Machine-learning estimates, not calculations

* tetragonal Ta2Si(101) on top of cubic Mo3Si(100): surrogate r2SCAN+rVV10 work of separation 4.99 J/m²
* Pm-3m FeCo(110) on Fm-3m PrH2(111): surrogate r2SCAN+rVV10 work of separation 2.68 J/m²
* rhombohedral SrSn2As2(0001) on top of hexagonal Ru7B3(0001): surrogate r2SCAN+rVV10 work of separation 2.66 J/m²
* Fm-3m TbAs(100) on P4/nmm LaOF(100): surrogate r2SCAN+rVV10 (remark: this method failed a lab check: work of separation) work of separation 0.82 J/m²